Estimated by a model fitted to DFT

ML-estimated HSE06 gives a Ga_Si substitution next to a Si atom at an interstitial site in 4H-SiC an association energy for Ga_Si(-1) + Si_i(+1) → Ga_Si–Si_i(0) of 0.83 eV.
ML-estimated HSE06 predicts that Hf on Al's site next to P on Al's site in α-Al2O3 (remark: shallow levels aren't counted) has a +1/-1 transition level relative to the CBM (downward) of 2.52 eV.
ML-estimated HSE06 gives the 1NN complex of the O monovacancy with substitutional Na on the Hf site in polar orthorhombic HfO2 a reaction energy gain for Na_Hf(-1) + v_O(+2) → Na_Hf–v_O(+1) of 1.54 eV.
ML-HSE06 predicts that Al on Si's site next to interstitial O in low quartz (SiO2) has a binding energy for Al_Si(-1) + O_i(0) → Al_Si–O_i(-1) of 0.21 eV.
ML-predicted HSE06 predicts that Fe on the Ge sublattice directly beside the H interstitial in hexagonal GeO2 has a pair binding energy at total charge 0 of 1.34 eV.
estimated HSE06 gives Mn on Zn's site next to N on O's site in wurtzite ZnO (P63mc) a E_B (neutral) of 0.88 eV.
estimated HSE06 gives the Ag_Hf-C_Zr complex in Hf0.5Zr0.5O2 in hafnia's polar orthorhombic form, with Hf and Zr in alternate (001) planes (remark: shallow levels aren't counted) a ε(+1/0) − E_V of 0.85 eV.
ML-estimated r2SCAN predicts that interstitial Ta atoms [+1] in Si3N4 (P63/m) (β-phase) has a migration energy of 1.02 eV.
ML-r2SCAN gives Ar interstitial with charge 0 in ZrO2 (tetragonal) a long-range migration barrier of 1.28 eV.
ML-predicted HSE06 gives the Cr_i defect and an interstitial Be atom side by side in α-CaF2 a binding energy at E_F = mid-gap of -0.68 eV.
estimated HSE06 gives a complex of a carbon atom occupying a selenium site and a lithium atom at an interstitial site in bulk 2H-WSe2 (remark: shallow levels aren't counted) a location of ε(+1/0) above the valence band edge of 0.07 eV.
ML-predicted DFT-HSE06 gives diffusion of interstitial vanadium in zircon-type ZrSiO4 (q=+3) a migration barrier of 0.73 eV.